{"formula": "UGaAs2", "sg": "P4/nmm", "xc": "ML-DFT (r2SCAN)", "D(E_F) [per eV per atom]": 0.435}
{"formula": "Mg8PdAg2", "sg": "C2/m", "xc": "ML-DFT (r2SCAN)", "D(E_F) [per eV per atom]": 0.316}
{"formula": "Co14NiRu", "sg": "Amm2", "xc": "ML-DFT (r2SCAN)", "D(E_F) [per eV per atom]": 0.74}
{"formula": "Nd2LuPt2", "sg": "R-3", "xc": "ML-DFT (r2SCAN)", "D(E_F) [per eV per atom]": 0.89}
{"formula": "Te4PtAu3", "sg": "C222", "xc": "ML-DFT (r2SCAN)", "D(E_F) [per eV per atom]": 0.473}
{"formula": "VRu2Au3", "sg": "P-3m1", "xc": "ML-DFT (r2SCAN)", "D(E_F) [per eV per atom]": 0.66}
{"formula": "Zr3Ta7As9", "sg": "Fm-3m", "xc": "ML-DFT (r2SCAN)", "D(E_F) [per eV per atom]": 0.439}
{"formula": "Zn3CoMn4", "sg": "P4/mmm", "xc": "ML-DFT (r2SCAN)", "D(E_F) [per eV per atom]": 0.404}